Cs2MgZn3F12 (R-3m)
functional: ML-HSE06
estimated bandgap: 0.0 eV

Ta2SiO7 (P21)
functional: ML-DD-r2SCANH with spin-orbit coupling
estimated bandgap: 5.9 eV

MnZr11O24 (P2)
functional: ML-HSE06
estimated bandgap: 3.7 eV

Sr3CoNbN4 (Pnna)
functional: ML-GW (G0W0 from r2SCAN)
estimated bandgap: 1.3 eV

Ga12P4Se9S3 (Pmn21)
functional: ML-HSE06
estimated bandgap: 1.8 eV

MgNiPt2O6 (R3)
functional: ML-GW (G0W0 from r2SCAN)
estimated bandgap: 2.5 eV

CaSbSiO6 (P-31c)
functional: ML-HSE06
estimated bandgap: 0.0 eV

VSeBr (F-43m)
functional: ML-HSE06
estimated bandgap: 1.7 eV

CoP3 (Pmmn)
functional: ML-HSE06
estimated bandgap: 0.0 eV

Ba7SnW8P24 (P1)
functional: ML-HSE06
estimated bandgap: 0.7 eV

RhSc(AsO4)2 (I-4m2)
functional: ML-HSE06
estimated bandgap: 3.5 eV

Rb6Hf2ZrH18 (Ama2)
functional: ML-HSE06
estimated bandgap: 4.0 eV

Cu4CdCaGe2O8 (P2)
functional: ML-HSE06
estimated bandgap: 2.0 eV

LiIn2S3I (Cm)
functional: ML-HSE06
estimated bandgap: 2.3 eV

Sr3CoON2 (P4/mmm)
functional: ML-HSE06
estimated bandgap: 2.2 eV

Ag2ZnSnTeSe3 (P1)
functional: ML-HSE06
estimated bandgap: 1.0 eV